Estimates, from a fitted model

# ML-estimated Vickers hardness H_V [GPa]; ML-estimated total thermal conductivity [W/(m K)]; ML-estimated melting temperature [K]
B12 Ce1, 27.6 45 2500
Fe1 O4 Y2, 7.4 3.6 2100
Ba1 Ge2 Pr1 S6, 3.13 0.8 1300
Pt5 Si1 [R32], 3.82 18 1600
Mn0.29Ta2.71, 5.0 23 2600
Ga3 N3 Pr1, 9.8 6.0 1700
Er1 Si1 Ta4, 9.5 12 2400
Ti₁.₀₂O₁.₆S₀.₄, 5.8 3.9 1800
Na3SbF6, 1.54 1.2 740
Bi₂.₁₅Ho₀.₈₅NbO₇, 4.85 0.9 1500